{"compound": "rhombohedral NaYS2(0001)/rhombohedral Al4C3(0001) heterointerface", "method": "ML-r²SCAN+rVV10 with HSE06 band edges", "valence offset (film less substrate) [eV]": -0.43}
{"compound": "cubic BaTe(100)/cubic Si(110) heterointerface, coincidence cell 4", "method": "ML-r²SCAN+rVV10 with HSE06 band edges", "valence offset (film less substrate) [eV]": -0.97}